- CdTe–In0.875Al0.125Sb heterointerface, coherently strained to (110)-oriented CdTe: ML-HSE06 + spin-orbit coupling (remark: this method failed a lab check) conduction band offset ΔE_c (positive if lower in CdTe) -0.4 eV
- Cmcm ZrSi2(010) on P21/c Ba2TiO4(10-1): ML-r2SCAN+rVV10 (remark: this method failed a lab check) W_sep 1.4 J m⁻²
- amorphous silver-zirconium-sulfur (26 at.% Ag, 15 at.% Zr and 59 at.% S): ML-r2SCAN with HSE06's shift (remark: a learned potential made the glass; this method failed a lab check) predicted optical band gap E_g from the Tauc plot 1.7 eV
- orthorhombic Mg2TeAs4 (101) (Pnma, #62), from the bulk band edges: ML-r²SCAN ionization potential (IP) 4.8 eV
- trigonal GeTeS (0001) (P-3m1, #164): ML-r²SCAN electron work function 5.4 eV
- Ba4Th3O10 (Pbca): ML-r²SCAN average electron effective mass 0.8 m₀
- Bi(0001) on Na2O(111) (antifluorite structure): ML-r2SCAN+rVV10 with HSE06 band edges E_c − E_F at the interface 2.5 eV
- amorphous Si14.1B11.5La5.9Al5.6O62.8: ML-r2SCAN with HSE06's shift (remark: a learned potential made the glass; this method failed a lab check) predicted optical band gap E_g from the Tauc plot 6.7 eV